ML-r2SCAN gives hexagonal SrRh6Al3Sb [No. 187] a reflectance (650 nm) of 57.0 %.
ML-r2SCAN predicts that monoclinic V2In3CuPd5 [No. 6] has a reflectance (650 nm) of 57.3 %.
ML-r2SCAN predicts that cubic CeIn2 [No. 227] has a reflectance (650 nm) of 57.3 %.
ML-r2SCAN predicts that hexagonal SrEuNi10 [No. 180] has a reflectance (650 nm) of 61.2 %.
ML-r2SCAN gives Zr2ScV3P3 [Cmmm] a reflectance (650 nm) of 54.4 %.
ML-r2SCAN gives tetragonal Sr5Rh2Ag [No. 140] a reflectance (650 nm) of 52.3 %.
ML-r2SCAN gives triclinic W2FeAl5 [No. 1] a reflectance (650 nm) of 50.2 %.
ML-r2SCAN gives cubic Ru2CaIn [No. 225] a reflectance (650 nm) of 58.8 %.
ML-r2SCAN gives tetragonal ZnWRh6 [No. 123] a reflectance (650 nm) of 68.7 %.
ML-r2SCAN gives cubic Mn2ZnAl [No. 225] a reflectance (650 nm) of 53.8 %.
ML-r2SCAN gives hexagonal Zr6PdSb2 [No. 189] a reflectance (650 nm) of 56.6 %.
ML-r2SCAN predicts that trigonal Ti3NbIn2N2 [No. 156] has a reflectance (650 nm) of 52.0 %.
ML-r2SCAN gives CuFe3Ga2 [P6/mmm] a reflectance (650 nm) of 56.7 %.
ML-r2SCAN gives YZn4Te [Im-3] a reflectance (650 nm) of 58.4 %.
ML-r2SCAN gives tetragonal La3As6PdRh3Au2 [No. 107] a reflectance (650 nm) of 46.6 %.
ML-r2SCAN predicts that hexagonal LaNiGa9 [No. 194] has a reflectance (650 nm) of 72.0 %.
ML-r2SCAN gives trigonal Ti7V2Sn2C8 [No. 164] a reflectance (650 nm) of 52.3 %.
ML-r2SCAN predicts that cubic MgZn7 [No. 225] has a reflectance (650 nm) of 93.0 %.
ML-r2SCAN predicts that tetragonal Sc5TiZn2Ge2 [No. 123] has a reflectance (650 nm) of 50.2 %.
ML-r2SCAN gives tetragonal Ta5Nb5Mo2 [No. 123] a reflectance (650 nm) of 54.7 %.
ML-r2SCAN gives orthorhombic Sr2MgAl2 [No. 71] a reflectance (650 nm) of 62.9 %.
ML-r2SCAN predicts that tetragonal La2PdCa4Ga3 [No. 115] has a reflectance (650 nm) of 56.8 %.
ML-r2SCAN predicts that tetragonal GaCr2 [No. 87] has a reflectance (650 nm) of 51.4 %.
ML-r2SCAN gives orthorhombic PdAgAu14 [No. 38] a reflectance (650 nm) of 72.9 %.
ML-r2SCAN predicts that rhombohedral Ni2Ga3Sb [No. 160] has a reflectance (650 nm) of 54.8 %.
ML-r2SCAN gives monoclinic Sn5S [No. 12] a reflectance (650 nm) of 66.3 %.
ML-r²SCAN+rVV10 predicts that MnIn2CuSb6Pt2 [C2/m] has a reflectance (650 nm) of 60.1 %.
ML-r2SCAN predicts that tetragonal TbZnSi3 [No. 107] has a reflectance (650 nm) of 63.5 %.
ML-r2SCAN gives tetragonal Mg2AuGa3 [No. 123] a reflectance (650 nm) of 80.0 %.
ML-r2SCAN gives orthorhombic Pd6Tl5S [No. 71] a reflectance (650 nm) of 56.1 %.
ML-r2SCAN gives Ca2Cu4In3 [Cmce] a reflectance (650 nm) of 73.2 %.
ML-r2SCAN gives AlTa4S8 [P63/mmc] a reflectance (650 nm) of 30.1 %.